Estimates for ideal, clean interfaces

Task: estimate the surrogate r2SCAN+rVV10 result for the hexagonal Zr5Al3C(0001)/hexagonal rhenium(0001) interface.
Answer: work of separation (WoS) 4.41 J/m^2

Task: estimate the surrogate r2SCAN+rVV10 result for the orthorhombic ruthenium diarsenide (101)/tetragonal Cu2CdSiTe4(001) interface.
Answer: work of separation (WoS) 1.19 J/m^2

Task: estimate the surrogate r2SCAN+rVV10 result for the tetragonal calcium tungstate (001)/orthorhombic Y3TaO7(010) interface.
Answer: work of separation (WoS) 1.16 J/m^2

Q: What does surrogate r2SCAN+rVV10 give for the chromium(110)–Sc-ended aluminium diboride-type scandium diboride (11−21) interface (remark: this method has passed no lab check, and failed one on pairs that react)?
A: The interfacial cleavage energy is 2.7 J/m^2.

Q: What does surrogate r2SCAN+rVV10 give for P63/mmc CuS(0001) on F-43m BP(111)B (remark: this method failed a lab check: work of separation)?
A: The work of separation (WoS) is 1.57 J/m^2.

Q: What does surrogate r2SCAN+rVV10 give for the hexagonal niobium nitride (10-10)/orthorhombic Rb2PtS2(011) interface (remark: this method failed a lab check: work of separation)?
A: The work of separation (WoS) is 0.55 J/m^2.

Task: estimate the surrogate r2SCAN+rVV10 result for the cubic thorium mononitride (110)/cubic lanthanum bismuthide (100) interface.
Answer: work of separation (WoS) 1.12 J/m^2

Task: estimate the surrogate r2SCAN+rVV10 result for I41/amd BaCu2O2(001) on P42/nmc HfO2(001).
Answer: work of separation (WoS) 1.02 J/m^2

Q: What does surrogate r2SCAN+rVV10 give for the trigonal MgO2H2(0001)/orthorhombic zinc monoantimonide (100) interface?
A: The work of separation (WoS) is 0.2 J/m^2.

Q: What does surrogate r2SCAN+rVV10 give for Fd-3m YPt2(110) on I4/mmm Y2BiO2(001)?
A: The work of separation (WoS) is 3 J/m^2.

Task: estimate the surrogate r2SCAN+rVV10 result for the tetragonal Y2BiO2(001)/cubic VIr3(100) interface.
Answer: work of separation (WoS) 3.86 J/m^2

Q: What does surrogate r2SCAN+rVV10 give for the silica(100) [I-42d]/cubic hafnium oxide (110) interface?
A: The work of separation (WoS) is 3.01 J/m^2.

Task: estimate the surrogate r2SCAN+rVV10 result for the cubic HoTl(110)/monoclinic Lu2WO6(101) interface (remark: this method failed a lab check: work of separation).
Answer: work of separation (WoS) 2.12 J/m^2

Task: estimate the surrogate r2SCAN+rVV10 result for Na(110) on B-ended ScB2(0001) (aluminium diboride structure) (remark: this method has passed no lab check, and failed one on pairs that react).
Answer: interfacial cleavage energy 2.29 J/m^2

Task: estimate the surrogate r2SCAN+rVV10 result for the cubic MgCu2(100)/cubic yttrium antimonide (100) interface.
Answer: work of separation (WoS) 1.53 J/m^2

Task: estimate the surrogate r2SCAN+rVV10 result for the cubic ytterbium(111)/tetragonal tantalum phosphide (103) interface.
Answer: work of separation (WoS) 2.35 J/m^2

Q: What does surrogate r2SCAN+rVV10 give for Fm-3m HfN(100) on Pnnm CuSe2(101)?
A: The work of separation (WoS) is 2.49 J/m^2.

Task: estimate the surrogate r2SCAN+rVV10 result for the orthorhombic Y3Ge4(001)/cubic rhodium(100) interface.
Answer: work of separation (WoS) 4.02 J/m^2

Task: estimate the surrogate r2SCAN+rVV10 result for the tungsten(110) [Im-3m]/tetragonal yttrium disilicide (103) interface.
Answer: work of separation (WoS) 3.63 J/m^2

Task: estimate the surrogate r2SCAN+rVV10 result for the monoclinic CuAl(11-2)/cubic cobalt monosilicide (110) interface.
Answer: work of separation (WoS) 3.21 J/m^2

Task: estimate the surrogate r2SCAN+rVV10 result for the cubic cesium(111)/cubic cadmium selenide (111)A interface (remark: this method failed a lab check: work of separation).
Answer: work of separation (WoS) 1.44 J/m^2

Q: What does surrogate r2SCAN+rVV10 give for the tetragonal indium(101)/cubic boron phosphide (111)A interface (remark: this method failed a lab check: work of separation)?
A: The work of separation (WoS) is 1.53 J/m^2.

Q: What does surrogate r2SCAN+rVV10 give for the cubic Mo3Ge(100)/cubic LuIr2(100) interface?
A: The work of separation (WoS) is 4.48 J/m^2.

Q: What does surrogate r2SCAN+rVV10 give for the cubic TmIn3(110)/cubic TbZn(100) interface?
A: The work of separation (WoS) is 2.41 J/m^2.

Task: estimate the surrogate r2SCAN+rVV10 result for the copper(111)–rock salt-type zirconium carbide (110) interface (remark: this method has passed no lab check, and failed one on pairs that react).
Answer: interfacial cleavage energy 3.37 J/m^2

Task: estimate the surrogate r2SCAN+rVV10 result for the orthorhombic gallium(100)/tetragonal molybdenum disilicide (001) interface.
Answer: work of separation (WoS) 1.78 J/m^2

Task: estimate the surrogate r2SCAN+rVV10 result for the monoclinic tantalum oxynitride (11-1)/cubic cadmium telluride (100) interface.
Answer: work of separation (WoS) 0.46 J/m^2

Q: What does surrogate r2SCAN+rVV10 give for the Cu3Au(111)–Li-ended γ-LiAlO2-type lithium aluminate (101) interface (remark: this method failed a lab check: a work of adhesion's change between two substrates)?
A: The interfacial cleavage energy is 0.64 J/m^2.

Q: What does surrogate r2SCAN+rVV10 give for the cubic vanadium(111)/hexagonal SrAg5(10-10) interface?
A: The work of separation (WoS) is 2.81 J/m^2.

Q: What does surrogate r2SCAN+rVV10 give for the rhombohedral strontium uranate (01-12)/triclinic Bi4O7(010) interface?
A: The work of separation (WoS) is 0.57 J/m^2.

Task: estimate the surrogate r2SCAN+rVV10 result for C2/m CuAl(001) on F-43m GaSb(100) (remark: this method failed a lab check: work of separation).
Answer: work of separation (WoS) 1.7 J/m^2

Q: What does surrogate r2SCAN+rVV10 give for the cubic aluminum(111)/orthorhombic lead zirconate (011) interface (remark: this method failed a lab check: work of separation)?
A: The work of separation (WoS) is 1.28 J/m^2.